{"formula": "Hf₄Rh", "sg": "#87", "xc": "ML-r²SCAN", "plasma frequency ωp [eV]": 3.7}
{"formula": "Ga₃RhTi₁₂", "sg": "#107", "xc": "ML-r²SCAN", "plasma frequency ωp [eV]": 1.8}
{"formula": "Sc₃SbAs₂", "sg": "#71", "xc": "ML-r²SCAN+rVV10", "plasma frequency ωp [eV]": 2.6}
{"formula": "BiAlMnSc₂", "sg": "#129", "xc": "ML-r²SCAN+rVV10", "plasma frequency ωp [eV]": 2.3}